# ML estimates for materials that may not exist (not first-principles results)

With ML-RPBE, we obtain for the orthorhombic GaRh(011) surface [Pnma] an E_ads of OH (RPBE) of 0.13 eV.

With an ML model of the study of adsorption in HSE06 (starting from r2SCAN's structures), we obtain for the tetragonal ZnIr5Mg2B2(110) surface [P4/mbm] an energy of adsorption of CO from the Heyd–Scuseria–Ernzerhof (HSE06) functional of -2.44 eV.

Calculations on the cubic Bi2Ca9Sr3O16(311) surface [P-43m] with an ML model of the study of adsorption in HSE06+D4 (starting from r2SCAN's structures) yield an E_ads(H) from HSE06+D4 of -1.62 eV.

Calculations on the (20-1) surface of Ti3OsIr [C2/m] with ML-RPBE yield a hydrogen adsorption energy calculated with the RPBE functional of -0.78 eV.